# Learned estimates of DFT results for real and hypothetical materials (not first-principles results)

Formula, Functional, Remark, Estimated Tauc bandgap E_g [eV]
a-HfSiAlOx (Hf:Si:Al = 56:27:17), ML-r2SCAN with HSE06's shift, a learned potential made the glass; this method failed a lab check, 5.8
a-SnAlGeSrOx (Sn:Al:Ge:Sr = 44:27:24:5), ML-r2SCAN with HSE06's shift, a learned potential made the glass; this method failed a lab check, 3.1
a-TaMgSiOx (Ta:Mg:Si = 58:33:9), ML-r2SCAN with HSE06's shift, a learned potential made the glass; this method failed a lab check, 4.9
amorphous lanthanum gallium oxide (La₀.₆₄Ga₀.₃₆O₁.₅), ML-r2SCAN with HSE06's shift, a learned potential made the glass; this method failed a lab check, 4.8
amorphous silicon zirconium germanium oxide (Si₀.₅₈Zr₀.₂₄Ge₀.₁₈O₂), ML-r2SCAN with HSE06's shift, a learned potential made the glass; this method failed a lab check, 5.9
amorphous Sn35P18Te37S10, ML-r2SCAN with HSE06's shift, a learned potential made the glass; this method failed a lab check, 0.5
amorphous Si73Y21B6 oxide, ML-r2SCAN with HSE06's shift, a learned potential made the glass; this method failed a lab check, 6.7
a-AlMgSiOx (Al:Mg:Si = 64:20:16), ML-r2SCAN with HSE06's shift, a learned potential made the glass; this method failed a lab check, 5.5